Estimated by a model fitted to DFT

crystal  symmetry  case  method  result
monoclinic HfO2  P21/c  Ba replacing Hf paired with Sr replacing Hf  ML-HSE  pair binding energy (energy cost of separating the pair) for EF at the CBM -0.38 eV
4H-SiC  P63mc  vanadium replacing Si paired with a Cu interstitial  ML-HSE  pair binding energy (energy cost of separating the pair) for vanadium_Si⁻ + Cu_i⁰ ⇌ (vanadium_Si-Cu_i)⁻ 1.01 eV